Within ML-r2SCAN+rVV10 with HSE06 band edges, rhombohedral MoS₂ (0001) deposited on cubic NaBr (100) is found to have a VBM of MoS₂ relative to NaBr of 1.23 eV.

Within ML-r2SCAN, La₈FePd₂ (space group C2/m) is found to have a free-carrier plasma frequency of 2.05 eV.

Tb₃Pd₇B₂ (space group P4/m) was studied in ML-r2SCAN, where its formation enthalpy equals -0.79 eV per atom.

a Ga (010) contact to 1L-ZrS₃ was studied in ML-r2SCAN+rVV10 with HSE06 band edges (remark: this method failed a lab check), where its E_c − E_F at the interface equals 0.12 eV.

The (0 0 1) surface of NdP₅O₁₄ (space group P2₁/c) (from the bulk band edges) was studied in ML-r2SCAN (remark: 4f levels left out), where its ionisation energy equals 8.70 eV.

Within ML-r2SCAN+U, InMoRuO₆ (space group P-1) is found to have an electron effective mass m* of 3.6 m0.

Ge₅Sb₃Pd₃Pb₅ (space group Pnma) was studied in ML-r2SCAN, where its formation enthalpy equals -0.10 eV per atom.

Mo(110) on Ti-ended CaTiO3(010) (orthorhombic perovskite structure) was studied in ML-r2SCAN+rVV10 with HSE06 band edges, where its E_c − E_F at the interface equals 0.30 eV.